Machine-learned estimates follow: all values approximate what the named method would give, and none is a calculation or measurement. Some random noise has been added.

Within the ML-estimated HSE06 approximation, the stepwise interstitial binding energy for Cu at an interstitial site attached to a dopant-vacancy complex of composition Ga3V in Si (Fd-3m) (remark: all defects neutral) takes the value 2.3 eV.
We consider Sn substituting for Si and interstitial Ru side by side in Si, for which the ML-estimated HSE06 neutral-pair binding energy (positive when the pair is more stable than its separate neutral parts) is about 0.2 eV.
Density functional theory with ML-estimated HSE06 puts the stepwise interstitial binding energy for vanadium at an interstitial site held at a vacant site bordered by three Zn in substitutional positions in Si (remark: all defects neutral) at about 2.0 eV.
The ML-estimated HSE06 value of the interstitial detachment energy (cost of moving the added interstitial far from the cluster, all species neutral) for one Mo atom in an interstitial position trapped by the P2V complex in Si is 2.38 eV.
The neutral-interstitial binding energy for the Cu_i defect bound to a vacancy with three Ga on neighbouring lattice sites in Si, according to ML-estimated HSE06, is 2.2 eV.
Turning to the complex formed when Nb at an interstitial site joins the Zn3V cluster in Si (Fd-3m), the ML-estimated HSE06 sequential binding energy (energy with which the preformed neutral cluster holds one further neutral interstitial) amounts to 2.14 eV.
